Estimates, from a fitted model

compound | ML-estimated high-frequency dielectric constant
Tl2HgSnSe4 | 9.6
PbZr0.45Ti0.55O3 | 5.8
CsMnInSe3 | 4.92
Ho3TaS7 | 7.8
F12InNi2Rb2Sc | 2.08
Pb0.99Al0.01Se | 22.8
CeTaTi3O10 | 5.2
Cd0.97Zn0.03As2 | 11.2
Cs2BiCl5 | 3.21
K0.99Li0.01Cl | 2.19
Si3(SbO3)4 (I-43d, #220) | 3.61
FeBi2TeO6 | 5.3
Lu2SrO4 | 3.88
scandium(III) selenide (Sc2Se3) | 8.1
Dy0.79Ho0.21MnO3 | 5.3
Fd-3m LiCo0.44Mn1.56O4 | 5.2